ML-DFT-HSE06 gives LaMgIO6 (P-31c) a predicted energy gap of 4.93 eV.